# Surrogate-model predictions for real and hypothetical materials (not first-principles results)

W5Li7O16 (space group P1, #1) by ML-r2SCAN+U => hole mass 6.2 m_e
CoC4O4·4H2O (space group C2/c, #15) by ML-r2SCAN+U => hole mass 7.5 m_e
Au3FrSe2 (space group P-3m1, #164) by ML-r2SCAN+rVV10 => hole mass 0.58 m_e
NbAlP2Pb2SeO14 (space group Cc, #9) by ML-r2SCAN meta-GGA => hole mass 3.6 m_e
KTaTe2 (space group P63/mmc) by ML-r2SCAN+rVV10 => hole mass 0.83 m_e
CoMn2O5 (space group P21) by ML-r2SCAN+U => hole mass 5.1 m_e
Cs4As2Se6·4H2O (space group Pnnm, #58) by ML-r2SCAN meta-GGA => hole mass 2.35 m_e
Ba2GeBi2 (space group P21/c, #14) by ML-r2SCAN+rVV10 => hole mass 0.59 m_e
Cs3CdGe2Cl9 (space group P-3m1) by ML-r2SCAN+rVV10 => hole mass 0.50 m_e
YSc3Se6 (space group R-3, #148) by ML-r2SCAN+rVV10 => hole mass 0.59 m_e
Na2Si2O5 (space group C2/c, #15) by ML-r2SCAN meta-GGA => hole mass 8.2 m_e
Al3Co3Si5P8Se4 (space group I-4, #82), carriers: holes by ML-HSE06 with spin-orbit coupling where it matters, averaged at 300 K, over all directions => mean hole mass in HSE06 1.01 mₑ
Nb4Sr3RaAsP3O16 (space group P-1, #2) by ML-r2SCAN meta-GGA => hole mass 2.35 m_e
AgTlTi2F10 (space group R3m, #160) by ML-r2SCAN+rVV10 => hole mass 23.2 m_e
RuSnV4Sr2O16 (space group C2/m, #12) by ML-r2SCAN meta-GGA => hole mass 11.2 m_e
In5CuTe8 (space group P-42m, #111) by ML-r2SCAN+rVV10 => hole mass 0.77 m_e
CoK2Cl4 (space group P21/c, #14) by ML-r2SCAN+rVV10 => hole mass 17.4 m_e
Si32H24Br2O2 (space group C2, #5) by ML-r2SCAN+rVV10 => hole mass 1.78 m_e
AlMgKF6 (space group Imma, #74) by ML-r2SCAN meta-GGA => hole mass 9.2 m_e
C4H3AgN2O (space group P21/c, #14) by ML-r2SCAN+rVV10 => hole mass 3.17 m_e
As7O13 (space group P-1, #2) by ML-HSE06 hybrid DFT => hole mass 2.88 m_e
C21H14ClFO2S (space group P-1, #2) by ML-r2SCAN+rVV10 => hole mass 9.8 m_e
AgNa3Br4 (space group Pm-3m, #221) by ML-r2SCAN+rVV10, without spin-orbit coupling, averaged at 300 K => mean hole mass 0.60 mₑ
Au31KS16 (space group R-3m, #166) by ML-r2SCAN+rVV10 => hole mass 1.98 m_e